Estimated by a model fitted to DFT

crystal, system, functional, remark, result
4H-SiC, Cu_Si-Ni_i pair, surrogate HSE06, shallow levels aren't counted, -1/-2 thermodynamic level (from VBM) 2.06 eV
m-HfO2, F on the O site next to a Fe_i interstitial, ML-HSE06, -, binding energy (positive if they attract) (F_O(+1) + Fe_i(-2) → F_O–Fe_i(-1)) 1.05 eV
monoclinic ZrO2, 1NN complex of the Mn_i defect with the Te_O substitutional defect, estimated HSE06, shallow levels aren't counted, location of ε(0/-1) above the valence band edge 4.52 eV